Machine-learning estimates, not calculations

crystal & symmetry & system & method & remark & result \\
\hline
crystalline InGaZnO4, with Ga and Zn ordered in rows & - & -1 state of H_i & ML-predicted HSE06 & - & hopping barrier for long-range diffusion 0.89 eV \\
monoclinic ZrO2 & - & Cr interstitial in the 0 charge state & ML-r2SCAN & - & rate-limiting migration barrier 2.48 eV \\
C & Fd-3m & nearest-neighbor pair of a Na_i interstitial and hafnium substituting for carbon & ML-HSE06 & - & binding energy (positive if they attract) (between neutral defects) 0.41 eV \\
low quartz (SiO2) & - & complex of Sn substituting for Si and substitutional Y on the Si sublattice & ML-predicted HSE06 & shallow levels aren't counted & -1/-2 ionization level above the VBM 7.13 eV \\
zinc-blende InP & - & Ca on In's site next to Ga on P's site & ML-estimated HSE06 & shallow levels aren't counted & ε(+3/+1) − E_V 0.36 eV \\
SiGe & F-43m & migration of interstitial Cr, ordered zinc-blende, charge 0 & surrogate r2SCAN & - & activation energy for migration 0.79 eV \\
Hf0.5Zr0.5O2 in hafnia's polar orthorhombic form, with Hf and Zr in alternate (001) planes & - & 1NN complex of one H atom in an interstitial position with the Mg-on-Hf substitution & ML-HSE06 & - & binding energy with pair and constituents neutral 4.82 eV \\
wurtzite GaN & - & Li interstitial paired with a N interstitial & ML-predicted HSE06 & - & stabilization energy of the pair in Li_i(+1) + N_i(-1) → Li_i–N_i(0) 1.4 eV \\
θ-Al2O3 & - & Cu_Al-La_Al pair & ML-estimated HSE06 & - & binding energy (positive if they attract) (Cu_Al(+1) + La_Al(+1) → Cu_Al–La_Al(+2)) 0.54 eV \\
3C-SiC & F-43m & complex of a P_Si substitution and Sc at a Si site & estimated HSE06 & - & binding energy when E_F lies at the valence band's top 0.23 eV \\
bulk hexagonal BN & - & nearest-neighbor pair of a Ga atom occupying a N site and an As atom occupying a N site & estimated HSE06 & - & energy gain upon As_N(0) + Ga_N(-2) → As_N–Ga_N(-2) 0.57 eV \\
GaSb & F-43m & vacancy-mediated Zr diffusion, zinc-blende, on Ga's site, paired with a vacancy of Ga, charge -2 & ML-estimated r2SCAN & - & kinetic barrier to long-range diffusion 1.87 eV \\